Machine-learning estimates (not calculations):

[ML-r²SCAN] Zr2Pd on AlP(001): interface energy E_int = -0.02 J m⁻²